Machine-learning estimates, not calculations

Formula; Symmetry; System; Functional; Result
bulk 2H-WS2; -; +1 state of interstitial Ga; estimated r2SCAN; migration energy 1.39 eV
ZnO; -; +3 state of Co in interstitial configuration, wurtzite; ML-HSE06; energy barrier for diffusion (excluding formation) 1.27 eV
WSe2; P63/mmc; Si interstitial in the +2 charge state, bulk 2H; ML-predicted HSE06; rate-limiting migration barrier 1.31 eV
MgO; Fm-3m; As(O) diffusing via V(O) with charge -1, rock-salt; estimated r2SCAN; migration energy 4.78 eV
rhombohedral LaAlO3; -; Cr interstitial [+3]; ML-r2SCAN; migration energy 2.1 eV
GaSb; F-43m; -2 state of interstitial S, zinc-blende; estimated HSE06; migration barrier 1.24 eV
SiGe; F-43m; Co_int [0], ordered zinc-blende; estimated r2SCAN; migration barrier 0.38 eV
La2O3; P-3m1; Br migration by the interstitial mechanism, hexagonal, charge -1; ML-estimated HSE06; migration energy 0.78 eV